Wherever a method is named below, the value is a machine-learned estimate of what it would give, not a calculation or measurement. Some random noise has been added.

Our ML-estimated HSE06 estimate of the pair binding strength (energy by which the neutral pair lies below its separate neutral constituents) for substitutional Li on the W site directly beside Al on the W sublattice in bulk 2H-WS2 is 1.0 eV.
Next is the Al_Ca substitutional defect and the Zn-on-Ca substitution side by side in fluorite CaF2, where ML-estimated HSE06 puts the pair binding energy (energy of the isolated neutral defects minus that of the neutral pair) at 1.3 eV.
The ML-estimated HSE06 value of the defect binding energy (pair and separate parts all uncharged, positive means bound) for a pair of adjacent defects in bulk 2H-WS2 comprising Zr occupying one W site and substitutional Be on the W site is 0.8 eV.
For a system consisting of Bi on the As sublattice with an interstitial Cl atom as its nearest neighbour in GaAs (F-43m), the ML-estimated HSE06 neutral-pair binding energy is 0.2 eV.
